Estimates, from a fitted model

For each compound: ML-estimated Debye characteristic temperature [kelvin]; ML-estimated bulk modulus B [GPa]; ML-estimated shear modulus [GPa]; ML-estimated thermal conductivity [W/(m K)]
Mg$_{3}$P$_{4}$H$_{20}$C$_{4}$N$_{2}$O$_{12}$ | 423 25.9 15.4 1.68
Pd2SbZr | 202 133 35.1 8.6
Sr$_{2}$Sb$_{6}$Rh$_{7}$ | 266 101 47.4 13.0
Mn$_{2.66}$Rh$_{5}$B$_{1.25}$C$_{0.75}$ | 357 220 87 12.0
V0.9603Ni0.0097Sb2 | 249 85 39.7 4.65
Sm$_{2}$Ti$_{2}$Sn$_{2}$Ni$_{2}$O$_{13}$ | 486 171 82 2.23
CoGa4La | 330 91 52 15.9
MgNi$_{4}$As$_{12}$ | 336 103 51 9.9